A fitted model's guesses

ordered Na0.75Li2.25BiO3 [Pmna] / ML-DFT-r2SCAN / optical permittivity ε_opt 3.7
As3Br18Cl6SbTl12 [P21/c] / ML-r²SCAN+rVV10 / hole effective mass m_h* 1.5 mₑ
Cu2PbSe4Zn [I-42m] / ML-DFT-PBEsol / elastic shear modulus 19 GPa
Sr4O4As3 [Amm2], (113) surface / ML-DFT-r2SCAN / surface energy γ 0.6 J m⁻²
Mn3O8Sn [P63mc], at T = 300 K / ML-r²SCAN+U / κ_L (isotopically pure) 27 W m-1 K-1
H2Mo3O10 [P-1], H vacancy migration, ion charge: 1, path: the easiest / ML-r²SCAN on a learned potential's paths / migration energy 1.2 eV
Mn6Zn4Si5 [P4/n], (111) surface / ML-r²SCAN+rVV10 / surface energy γ 1.6 J m⁻²
glassy Ge28As22Te50 / ML-r²SCAN with HSE06's shift (remark: a learned potential made the glass; this method failed a lab check) / predicted optical band gap E_g from the Tauc plot 0.6 eV
Ba0.5Pb0.5Zr0.25Ti0.75O3/NaSbO3 heterojunction grown on LSAT(001) / an ML model of a dielectric-dependent hybrid + SOC (remark: this method failed a lab check) / conduction-band edge of NaSbO3 above that of Ba0.5Pb0.5Zr0.25Ti0.75O3 -0.8 eV
NiSi on α-Ga2O3(0001) / ML-DFT-r2SCAN / interfacial energy γ -0.4 J m⁻²
MgNbSi3S3F13 [C2/m], at 300 K / ML-DFT-r2SCAN / κ_L (isotopically pure) 1.8 W m-1 K-1
AgBi5Te8 [F-43m], (100) surface / ML-DFT-r2SCAN / surface energy γ 0.2 J m⁻²
O5PV [R3m] / ML-DFT-HSE06 / predicted band-gap energy 2.7 eV
AgBi2OsPtSc2 [Fm-3m] / ML-r²SCAN, from the Fermi surface / average Drude plasma frequency 3.3 eV
bilayer NbS2Br2 / ML-r²SCAN+rVV10 (remark: this method failed a lab check) / work of separation W_sep 0.22 J m⁻²
IrSc3Y8 [R3m] / ML-DFT-r2SCAN / plasma energy 1.5 eV